This document contains no calculations or measurements, only machine-learned estimates of what each named method would give. Some random noise has been added.

The ML-estimated HSE06 hybrid DFT association energy (> 0 is attractive) for neutral pair from neutral constituents for a vacancy of Zn next to B on Zn's site in cubic ZnSe is about 2.77 eV.
As for the N–W complex (N_O–Wᵢ) in cubic scandium oxide, the binding energy (positive if they attract) (between neutral defects) with ML-estimated HSE06 hybrid DFT comes out at about 4.45 eV.
If ML-estimated HSE06 hybrid DFT is used for a Mo dopant on a La site neighboring a Be dopant on an Al site in rhombohedral AlLaO3 (R-3c), the resulting binding energy (positive if they attract) (between neutral defects) is 1.04 eV.
ML-estimated HSE06 hybrid DFT | the N–Al complex ($\mathrm{N_{i}}$–$\mathrm{Al_{Ge}}$) in rutile germanium dioxide | pairing energy for neutral pair from neutral constituents (positive = bound) | 1.2 eV
For Te on O's site next to interstitial Sc in wurtzite BeO (P63mc), the ML-estimated HSE06 hybrid DFT binding energy (positive if they attract) (between neutral defects) is -0.1 eV.
ML-estimated HSE06 hybrid DFT predicts the binding energy (neutral defects, positive if bound) for the C–Pd complex (C_O–Pd_i) in rutile TiO2 to be 2.7 eV.
The ML-estimated HSE06 hybrid DFT functional places the binding energy (positive means attraction) for neutral pair from neutral constituents for Re substituting for Sn next to a vacant Sn site in tetragonal OSn at about 0.9 eV.
